- melt-quenched amorphous Al2O3–B2O3–ZrO2 (76.5 mol% Al2O3, 19.6 mol% B2O3, 3.9 mol% ZrO2): ML-r2SCAN with HSE06's shift (remark: a learned potential made the glass; this method failed a lab check) predicted optical band gap Eg from the Tauc plot 5.9 eV
- amorphous Ti73Al20Si7 oxide: ML-r2SCAN with HSE06's shift (remark: a learned potential made the glass; this method failed a lab check) predicted optical band gap Eg from the Tauc plot 4.1 eV
- amorphous Si66Al18Zr10Mo6 oxynitride with 16% N: ML-r2SCAN with HSE06's shift (remark: a learned potential made the glass; this method failed a lab check) predicted optical band gap Eg from the Tauc plot 4.5 eV
- amorphous Ge5S63Hf27Se5: ML-r2SCAN with HSE06's shift (remark: a learned potential made the glass; this method failed a lab check) predicted optical band gap Eg from the Tauc plot 2.6 eV
- amorphous Ti55H45 oxide: ML-r2SCAN with HSE06's shift (remark: a learned potential made the glass; this method failed a lab check) predicted optical band gap Eg from the Tauc plot 4.0 eV
- melt-quenched amorphous Ge15Sb6Te68Se11 (at.%): ML-r2SCAN with HSE06's shift (remark: a learned potential made the glass; this method failed a lab check) predicted optical band gap Eg from the Tauc plot 0.7 eV
- amorphous Ta75Al14Ni11 oxide: ML-r2SCAN with HSE06's shift (remark: a learned potential made the glass; this method failed a lab check) predicted optical band gap Eg from the Tauc plot 4.7 eV
- melt-quenched amorphous Ta2O5–SrO (34.2 mol% Ta2O5, 65.8 mol% SrO): ML-r2SCAN with HSE06's shift (remark: a learned potential made the glass; this method failed a lab check) predicted optical band gap Eg from the Tauc plot 5.2 eV